Ho3Al3Ga8 (#71) was studied in ML-DFT (r2SCAN), where its longitudinal sound speed equals 4.4 km/s. Within ML-r²SCAN+U, Y4Bi8Ta3SbO28 (#10) is found to have a longitudinal sound speed of 4.8 km/s. CaTi2Ir3 (#123) was studied in ML-DFT (r2SCAN), where its longitudinal sound speed equals 4.7 km/s. BaY8Ga24Ge4Ru (#8) was studied in ML-DFT (r2SCAN), where its longitudinal sound speed equals 4.6 km/s. Within ML-DFT (r2SCAN), Cs3AsSe4 (#31) is found to have a longitudinal sound speed of 2.3 km/s. Within ML-DFT (r2SCAN), Ba(N3)Cl (P21/m) is found to have a longitudinal sound speed of 4.2 km/s. Cu2HgYTe2S2 (#5) was studied in ML-r²SCAN+rVV10, where its longitudinal sound speed equals 3.5 km/s. Mn2Te4O11 (#40) was studied in ML-DFT (r2SCAN), where its longitudinal sound speed equals 4.4 km/s. Within ML-DFT (r2SCAN), zirconium nitride (ZrN) (#225) is found to have a longitudinal sound speed of 8.1 km/s. SrGaB3O7 (#67) was studied in ML-DFT (r2SCAN), where its longitudinal sound speed equals 8.7 km/s. Within ML-DFT (r2SCAN), SrPd3V2 (#191) is found to have a longitudinal sound speed of 4.6 km/s. ZrZn4Sb3P4Pt5 (#55) was studied in ML-DFT (r2SCAN), where its longitudinal sound speed equals 4.4 km/s.